# Approximate values from a learned model for possibly hypothetical materials (not first-principles results)

With ML-HSE06+D3, we obtain for Cu2BaSnTe2S2 (C2) a ΔHf of -0.76 eV/atom.
Calculations on Ir(111) bonded to rutile-type ZnF2(110) with ML-r2SCAN+rVV10 with HSE06 band edges yield an n-type Schottky barrier height of 2.04 eV.
With ML-r2SCAN+rVV10, we obtain for TiC(100)/CaIr2P2(10-10) (remark: this method failed a lab check) a W_sep of 1.81 J m⁻².
With ML-r²SCAN, we obtain for (La,Tl)Ox-inserted amorphous SiO2/HfO2 (inserted cations: 75% La, 25% Tl) (remark: a learned potential made the glass; this method failed a lab check; the HfO2 is largely crystalline) a change in threshold voltage of -0.785 V.